1. Zr2H [#164]: ML-DFT (r2SCAN) net magnetization 0.00 Bohr magnetons per atom
2. C11H8N2S [P21]: ML-r2SCAN+rVV10 cohesive energy E_c 5.2 eV/atom
3. Li2AlCo5O10 [#14]: ML-r2SCAN shifted to the HSE06 gap direct absorption edge (α = 1 μm⁻¹) 3.9 eV
4. AlIn4Sb3Pd16 [#12]: ML-DFT (r2SCAN) elastic tensor component C44 46 GPa
5. Li2Y3AgSe2S4O18 [#1]: ML-DFT (r2SCAN) valence-band separation E_v1 − E_v2 0.15 eV
6. GaO(OH) [Pmn21]: ML-r2SCAN+U shifted to the HSE06 gap double refraction at long wavelengths 0.03
7. Li2GeP2 [#72]: ML-r2SCAN+rVV10 Young's modulus E 63 GPa
8. Ag4TiS4 [I-42m]: ML-r2SCAN+rVV10 shifted to the HSE06 gap absorption coefficient at 589 nm from direct transitions 0 per μm